Crystal & Space group & Functional & Remark & Result \\
\hline
In0.1875Ga0.8125As0.625Sb0.375/In0.25Al0.4375Ga0.3125As0.25P0.3125Sb0.4375 heterostructure, strained to AlSb (001) & - & ML-HSE06 with spin–orbit coupling & this method failed a lab check & ΔEv (In0.1875Ga0.8125As0.625Sb0.375 relative to In0.25Al0.4375Ga0.3125As0.25P0.3125Sb0.4375) 0.3 eV \\
hexagonal SmAuSn & P63mc & ML-r2SCAN meta-GGA & - & shear modulus G 46 GPa \\
tetragonal Pr7Co6Al7 & P4/mbm & ML-r2SCAN meta-GGA & - & shear modulus G 35 GPa \\
Sr2Mg3Ta3AlIr & C2/m & ML-r2SCAN meta-GGA & - & plasma frequency 2.6 eV \\